At the ML-r2SCAN level, La17CrSi6O36 (space group P1) shows a ferromagnetic stabilization energy relative to the lowest competing magnetic order of 0 meV per magnetic atom.

At the ML-r2SCAN level, BaPd3In2 (space group P6/mmm) shows an electrical resistivity times electron MFP of 21.4 ×10⁻¹⁶ Ω m².

According to ML-r²SCAN+rVV10, glassy Se0.64Ge0.27Si0.09 (remark: a learned potential made the glass) has an average coordination number of 2.7.

At the ML-r2SCAN level, V2Mo2Cr (space group Pccn) shows a degree of transport spin polarisation of -6 %.

According to ML-HSE06, Be2PN3 (space group Cmce) has an electronic polarisability of 5.79 Å³ per formula unit.

According to ML-PBEsol, Nb2Mn4Ge5 (space group R-3) has a ferromagnetic stabilization energy relative to the lowest competing magnetic order of 1 meV per magnetic atom.

According to ML-r2SCAN, HfZr3Ni8 (space group P1) has an imaginary dielectric function ε_2 (interband only) at 1.5 eV of 38.3.

According to ML-r2SCAN, V3Zn14Ag3 (space group C2/m) (remark: probably metallic, and in good metals electrons carry most of the heat) has an amorphous limit of the lattice thermal conductivity of 0.87 W/(m K).

At the ML-r2SCAN level, Sr2CaTi12P3N6 (space group P3m1) shows a CIE 1976 lightness of 74.3.

At the ML-r²SCAN+rVV10 with HSE06 band edges level, tetragonal Ag2BaGeS4(001) on perovskite YCrO3(110) shows an E_c(Ag2BaGeS4) - E_c(YCrO3) of -1.53 eV.

According to ML-r2SCAN, the (012) surface of Li2InO2F (space group Pmmn) has a predicted E_g(surface) of 2.56 eV.

According to ML-r2SCAN, YMn5Ga (space group P4/mmm) has a lowest bare plasma energy over all polarisations of 2.50 eV.